Output of a DFT surrogate for possibly hypothetical materials:

Ga₃Ba₂Ge₂ (#63) | ML-DFT (r2SCAN) | plasma frequency ωp 2.86 eV
Sn₅Sr (#191) | ML-DFT (r2SCAN) | Drude plasma frequency calculated with r2SCAN 6.78 eV
NiGa₃Zr₁₅O₁₂ (#227) | ML-DFT (r2SCAN) | plasma frequency ωp 1.82 eV
Ir₆Rh₅Ni (#71) | ML-DFT (r2SCAN) | plasma frequency ωp 5.51 eV